Machine-learning estimates for known or invented materials

Mg2MoIr5Ge2 (P4/mbm), (221) surface / ML-r²SCAN / WF: 4.54 eV